Estimated by a model fitted to DFT

We ran ML-r²SCAN+rVV10 on BaS (100) on a Te (10-10) substrate and found that its work of separation is 0.39 J/m^2.